ML-HSE gives In2ThO4Te (space group P4/mmm) a predicted energy gap of 0.25 eV.